These calculated values have been blurred a little, so none is exact.

For P substituting for Si in atomic plane 3 of the interface between amorphous Ti0.50(Si,Ge)0.50 and Si0.5Ge0.5 (site 1, coordinated by 2 Ge and 2 Si, sample 1), we find the approximate r2SCAN (VASP, unrelaxed) change in electron Schottky barrier height to be about -0.51 eV.
Result for the Sn dopant occupying Si site 4 in plane 2 of an amorphous Ti0.50Si0.50 contact to Si (1 Ti and 4 Si nearest neighbors, sample 15), approximate HSE06 + SOC level, change in electron Schottky barrier height: about -0.1 eV.
For the Se-on-Si defect in atomic layer 2 (site 1, next to 4 Si atoms) of the Si/amorphous Ti0.33Si0.67 junction, sample 2, the approximate r2SCAN (VASP, relaxed) change in electron Schottky barrier height is -0.5 eV.
[approximate HSE06 + SOC] The change in electron Schottky barrier height for the P-on-Si defect in atomic layer 4 (site 1, next to 4 Si atoms) of the Si/amorphous Co0.50Si0.50 junction, sample 3 is -1.04 eV.
For the change in electron Schottky barrier height for As for Ge in the film (site 3, with 1 Ti and 3 Ge as neighbours) at a contact of amorphous Ti0.50(Si,Ge)0.50 on Si0.5Ge0.5, sample 11, the approximate HSE06 + SOC value is about 0.02 eV.
With the approximate r2SCAN (Ansatz, on VASP's structure) functional, the change in electron Schottky barrier height for Ga substituting for Si in atomic plane 3 of the interface between amorphous Ti0.50(Si,Ge)0.50 and Si0.5Ge0.5 (site 1, coordinated by 2 Ge and 2 Si, sample 3) works out to about 0.25 eV.
Next is P_i in the a-Ti0.50(Si,Ge)0.50 layer of a contact to Si0.5Ge0.5 (site 1, coordination 1 Ti + 2 Ge + 4 Si, sample 14), where approximate r2SCAN (VASP, unrelaxed, k points: 2) puts the change in electron Schottky barrier height at about -0.01 eV.
Applied to As substituting for Si in the film (site 11, 4 Ti and 3 Si neighbors) of the amorphous Ti0.50Si0.50/Si contact (wide sample 5), approximate HSE06 (Ansatz, unrelaxed) gives the change in electron Schottky barrier height as -0.19 eV.
Approximate r2SCAN (VASP, relaxed) puts the change in electron Schottky barrier height for the Sb-on-Si defect in atomic layer 4 (site 1, next to 4 Si atoms) of the Si/amorphous Ni0.50Si0.50 junction, sample 3 at -1.09 eV.
In this work, the change in electron Schottky barrier height for Si0.5Ge0.5 contacted by amorphous Ti0.50(Si,Ge)0.50 (sample 2) with Sb in place of Ge at site 3 of plane 5 (neighboring atoms: 2 Ge, 2 Si) at the approximate HSE06 + SOC level is -0.7 eV.
The approximate r2SCAN (VASP, unrelaxed, k points: 3) result for the change in electron Schottky barrier height of P replacing Si in atomic layer 5 of the interface between amorphous Ti0.50(Si,Ge)0.50 and Si0.5Ge0.5 (site 3, coordinated to 4 Si, wide sample 4) is about -0.46 eV.
For the In dopant occupying Si site 4 in plane 2 of an amorphous Ti0.50Si0.50 contact to Si (1 Ti and 4 Si nearest neighbors, sample 7), the approximate r2SCAN (VASP, relaxed, spin orbit: False) change in electron Schottky barrier height is 0.2 eV.
